GaSeCl (space group Pnnm), at 300 K by ML-r2SCAN+rVV10 -> heat-capacity-weighted anharmonic phonon linewidth as a percentage of frequency 1.83
tetragonal Ba5Sb2SO (space group #82), for T = 300 K by ML-r2SCAN+rVV10 -> heat-capacity-weighted anharmonic phonon linewidth as a percentage of frequency 4.72